Machine-learning estimates for real and hypothetical materials (not simulated directly).

NiGaBO4 [Cmcm]
functional: ML-r2SCAN+U shifted to the HSE06 gap
η_max of an ideal 0.5 μm thick solar cell (direct transitions only): 0 %

SnNi(SO3)2 [Cmc2_1]
functional: ML-r2SCAN+U shifted to the HSE06 gap
η_max of an ideal 0.5 μm thick solar cell (direct transitions only): 0 %

BaPuTiO6 [P-31c]
functional: ML-r2SCAN shifted to the HSE06 gap
η_max of an ideal 0.5 μm thick solar cell (direct transitions only): 5 %

SrPb7Mn5Ti3O22 [P1]
functional: ML-r2SCAN+U shifted to the HSE06 gap
η_max of an ideal 0.5 μm thick solar cell (direct transitions only): 21 %

Rb2LiRhCl6 [P-3m1]
functional: ML-r2SCAN+rVV10 shifted to the HSE06 gap
η_max of an ideal 0.5 μm thick solar cell (direct transitions only): 1 %

Sc3In5O12 [Ia-3d]
functional: ML-r2SCAN shifted to the HSE06 gap
η_max of an ideal 0.5 μm thick solar cell (direct transitions only): 0 %

BaSrSnZrO6 [F-43m]
functional: ML-r2SCAN shifted to the HSE06 gap
η_max of an ideal 0.5 μm thick solar cell (direct transitions only): 0 %

SrBiO3 [C2/c]
functional: ML-r2SCAN shifted to the HSE06 gap
η_max of an ideal 0.5 μm thick solar cell (direct transitions only): 17 %

V2O5 [P-4m2]
functional: ML-r2SCAN shifted to the HSE06 gap
η_max of an ideal 0.5 μm thick solar cell (direct transitions only): 3 %

KNa2TlI4 [P2/m]
functional: ML-r2SCAN shifted to the HSE06 gap with spin–orbit coupling
η_max of an ideal 0.5 μm thick solar cell (direct transitions only): 1 %

B14H20CoN10O8 [P-1]
functional: ML-r2SCAN+rVV10 shifted to the HSE06 gap
η_max of an ideal 0.5 μm thick solar cell (direct transitions only): 0 %

K3Y2AcTe6 [C2/m]
functional: ML-r2SCAN+rVV10 shifted to the HSE06 gap
η_max of an ideal 0.5 μm thick solar cell (direct transitions only): 4 %

C8H9CoNO6 [P-1]
functional: ML-r2SCAN+rVV10 shifted to the HSE06 gap
η_max of an ideal 0.5 μm thick solar cell (direct transitions only): 1 %

NdCrO4 [I41/amd]
functional: ML-r2SCAN+U shifted to the HSE06 gap
η_max of an ideal 0.5 μm thick solar cell (direct transitions only): 7 %

Cd2CuF6 [Pba2]
functional: ML-r2SCAN shifted to the HSE06 gap
η_max of an ideal 0.5 μm thick solar cell (direct transitions only): 0 %

RbGaW2O8 [P-3m1]
functional: ML-r2SCAN shifted to the HSE06 gap
η_max of an ideal 0.5 μm thick solar cell (direct transitions only): 0 %

CsPuO4 [C2/c]
functional: ML-r2SCAN shifted to the HSE06 gap
η_max of an ideal 0.5 μm thick solar cell (direct transitions only): 3 %

CoV2Se4 [C2/m]
functional: ML-r2SCAN shifted to the HSE06 gap
η_max of an ideal 0.5 μm thick solar cell (direct transitions only): 28 %

Sr2BiCoO6 [I4/m]
functional: ML-r2SCAN+U shifted to the HSE06 gap
η_max of an ideal 0.5 μm thick solar cell (direct transitions only): 11 %

Np2AtBr5 [Amm2]
functional: ML-r2SCAN shifted to the HSE06 gap with spin–orbit coupling
η_max of an ideal 0.5 μm thick solar cell (direct transitions only): 9 %

P9H11Bi3F2 [P-1]
functional: ML-r2SCAN+rVV10 shifted to the HSE06 gap
η_max of an ideal 0.5 μm thick solar cell (direct transitions only): 15 %

FeSc2Te4 [Pm]
functional: ML-r2SCAN+rVV10 shifted to the HSE06 gap
η_max of an ideal 0.5 μm thick solar cell (direct transitions only): 22 %

C21H13N3Se2 [P-1]
functional: ML-r2SCAN+rVV10 shifted to the HSE06 gap
η_max of an ideal 0.5 μm thick solar cell (direct transitions only): 8 %

Na3Ac2BiSe6 [C2/m]
functional: ML-r2SCAN shifted to the HSE06 gap with spin–orbit coupling
η_max of an ideal 0.5 μm thick solar cell (direct transitions only): 10 %